Estimates for ideal, clean interfaces

Formula; Functional; Remark; Work of separation [J/m²]
P63/mmc Dy(0001) on Pbam Ru5Si3(110); ML-predicted r2SCAN+rVV10; -; 4.2
Co2Si(100) on ZrTe(10-11); ML-predicted r2SCAN+rVV10; -; 3.67
TiSi(001) on Te3SeO8(001); ML-predicted r2SCAN+rVV10; this method failed a lab check: work of separation; 1.08
Fe2B(101) on ScTe(10-10); ML-predicted r2SCAN+rVV10; -; 1.36
TiTc(100) on ZnAl2Te4(100); ML-predicted r2SCAN+rVV10; this method failed a lab check: work of separation; 1.87
Os(0001)–MgWO4(010) interface; ML-predicted r2SCAN+rVV10; this method failed a lab check: a work of adhesion's change between two substrates; 1.03
Pm-3m TmIn3(111) on P-3m1 NiTe2(0001); ML-predicted r2SCAN+rVV10; -; 1.22
Pnma TiSi(001) on F-43m ZnSe(110); ML-predicted r2SCAN+rVV10; this method failed a lab check: work of separation; 0.78
I-4 Ti3Ge(110) on Pm-3m PdCu3(110); ML-predicted r2SCAN+rVV10; -; 3.58
YSe(100) on HgF2(110); ML-predicted r2SCAN+rVV10; this method failed a lab check: work of separation; 4.77
LaCuO3(01-12) on YPt2(100); ML-predicted r2SCAN+rVV10; -; 5.35
Pt(001) on Al-ended Ta2AlC(0001) (211 MAX structure); ML-predicted r2SCAN+rVV10; this method has passed no lab check, and failed one on pairs that react; 5.81
TmTl(111) on HfB2(0001); ML-predicted r2SCAN+rVV10; -; 3.67
hexagonal NbN(10-10) on Nb(110); ML-predicted r2SCAN+rVV10; -; 4.14
Al(001)–YAlO3(001) interface; ML-predicted r2SCAN+rVV10; this method failed a lab check: a work of adhesion's change between two substrates; 1.45
Mg2Si(111) on Pr2O2S(0001); ML-predicted r2SCAN+rVV10; -; 0.86
Hf5Ge3(10-11) on PaN(111); ML-predicted r2SCAN+rVV10; -; 3.07
ThRh3(110) on LaRh(111); ML-predicted r2SCAN+rVV10; -; 3.24
TiO(20-1) on YAg(110); ML-predicted r2SCAN+rVV10; -; 1.86
WC(10-10) on Ga4GeO8(001); ML-predicted r2SCAN+rVV10; this method failed a lab check: work of separation; 1.34
CaSO4(001) on CaCrO4(100); ML-predicted r2SCAN+rVV10; -; 0.51
PtSn2(111) on LaRh2(111); ML-predicted r2SCAN+rVV10; -; 2.18
P63/mmc Mg(0001) on Fm-3m Li3Sb(110); ML-predicted r2SCAN+rVV10; this method failed a lab check: work of separation; 0.79
LaCuO3(01-12) on ScPt(110); ML-predicted r2SCAN+rVV10; -; 5.78
LaPb3(100) on t-HfO2(001); ML-predicted r2SCAN+rVV10; this method failed a lab check: work of separation; 1.26
Ta4AlC3(0001) on ThN(100); ML-predicted r2SCAN+rVV10; -; 2.47
RuAl(110)–CaO(110) interface; ML-predicted r2SCAN+rVV10; this method failed a lab check: a work of adhesion's change between two substrates; 1.62
NaBiO3(0001) on BaMg2Sb2(0001); ML-predicted r2SCAN+rVV10; -; 1.37
CaWO4(112) on CaF2(111); ML-predicted r2SCAN+rVV10; -; 0.93
Pm-3n Mo3Ga(110) on Fd-3m Lu2Ti2O7(110); ML-predicted r2SCAN+rVV10; this method failed a lab check: work of separation; 1.71
V3B4(001) on Ta4N5(001); ML-predicted r2SCAN+rVV10; -; 5.89
Pm-3m TbMg(100) on Im-3m Na(100); ML-predicted r2SCAN+rVV10; -; 0.9